Throughout this document, values are a machine-learned model's estimates of what the named functional would produce, not calculations or measurements. Some random noise has been added.

Note on the Zr_i defect next to the As-on-Si substitution in SiC (F-43m): pair stabilization energy (energy saved by combining two neutral defects into a neutral complex) with estimated HSE06 is 1.1 eV.
Estimated HSE06 predicts the capture energy (drop in energy on adding one neutral interstitial to the neutral cluster) for an interstitial C atom attached to a vacancy with three Al on neighbouring lattice sites in Si to be 5.7 eV.
Next is an interstitial F atom attached to a vacancy with two S on neighbouring lattice sites in silicon, where estimated HSE06 puts the attachment energy (one extra neutral interstitial joining a neutral cluster, positive if bound) at about 2.9 eV.
[estimated r2SCAN] The bulk-to-interface transfer energy (dopant energy at the best interface site minus that in the semiconductor) for the Pd_i defect at an interface site in the LaSi2/Ge(001) stack (remark: an idealized interface) is -2.55 eV.
In this work, the binding energy (neutral pair relative to its separate neutral parts, positive if bound) for one Ni atom in place of a host Si atom and Nb at an interstitial site on neighbouring sites in SiGe, ordered as zinc blende (the real alloy is random) at the estimated HSE06 level is 2.2 eV.
What does estimated r2SCAN give for the interface segregation energy of a single Na interstitial at the junction of TiSi and SiGe(110) (remark: an idealized interface)? -0.62 eV.
Note that the estimated r2SCAN impurity-modified work of separation for Mo(110) bonded to zircon-type ScPO4(100) with O at a dose of 3.9e14 cm^-2 in between (remark: not checked against measurements) is about 0.6 J/m2.
At the estimated HSE06 level, the complex binding energy (sum of the two neutral formation energies minus that of the neutral pair) for Cl on the N sublattice next to B substituting for Ga in wurtzite GaN is about 2.3 eV.
Estimated r2SCAN+rVV10 predicts the relaxed separation work for the AgMg(110)-on-ZnTiO3(0001) (ilmenite structure) interface carrying 9.0 S atoms per square nanometre (remark: this method failed a lab check: a work of adhesion's change between two substrates) to be 1.4 J/m².
According to estimated HSE06, the neutral-state binding energy for Sb substituting for Al and C on the Al sublattice side by side in θ-Al2O3 equals 1.1 eV.
We report the estimated r2SCAN dopant segregation energy (best interface site relative to the semiconductor interior, negative if the interface is preferred) for an interstitial Cu atom at the interface that Si(001) forms with amorphous TiO2 (remark: an idealized interface; a learned potential made the glass) as about 0.5 eV.
The predicted pair dissociation energy (energy needed to split the neutral pair into isolated neutral defects) for Cl at a site normally held by F adjacent to one vanadium atom in an interstitial position in CaF2 (Fm-3m), using estimated HSE06, is 0.2 eV.
For Te on a host lattice site placed at the ZrIr3-on-Si(111) interface (remark: an idealized interface), estimated r2SCAN gives the solute segregation energy (energy with the dopant at its preferred interface site less that with it in the semiconductor) as -1.9 eV.
With the estimated r2SCAN functional, the dopant segregation energy for a single Li interstitial at the junction of NbIr (relaxed from COD 2310164) and SiGe(001) (remark: an idealized interface) works out to about -1.4 eV.
For the Sb(0001)/La2O3(0001) (A-type sesquioxide structure) junction incorporating F at a coverage of 0.71 ML (remark: this method failed a lab check: a work of adhesion's change between two substrates), we find the estimated r2SCAN+rVV10 relaxed film-substrate work of separation to be 0.8 J/m².
The table lists the estimated r2SCAN relaxed separation work for Ag(111) on Ti2N(101) (anti-rutile structure) with C impurities at 7.9e14 cm⁻² trapped beneath the film (remark: not checked against measurements) as about 1.5 J/m².
